# Estimates from a network trained on simulations (not simulated directly)

Q: What does ML-r2SCAN+rVV10 give for the W(110)–1L GaSe interface?
A: The unrelaxed W$_{sep}$ is 1.78 J/m^2.